{"compound": "rhombohedral Sr₄AsPBr₂", "space_group": "R3̄m", "method": "ML-r2SCAN+rVV10 shifted to the HSE06 gap", "onset of direct absorption at 10 per μm [eV]": 2.68}
{"compound": "tetragonal SrLaCoO₄(105) slab", "space_group": "I4mm", "system": "from the bulk band edges", "method": "ML-r2SCAN+U", "electron affinity [eV]": 3.37}